# Neural-network predictions for possibly hypothetical materials (not calculations)

formula	space group	method	result
In5P3Te3	Pmm2	ML-r2SCAN meta-GGA	electronic permittivity by r2SCAN 10.1
Ba$_2$In$_3$BiTe$_3$Se$_5$	P-1, #2	ML-HSE06 hybrid DFT	electronic permittivity 7.40
MgScTaO5	P21/c	ML-r2SCAN+U and HSE06	electronic permittivity 3.67
Li$_2$Si$_2$S$_5$	P2$_1$, #4	ML-r2SCAN meta-GGA	electronic permittivity 4.12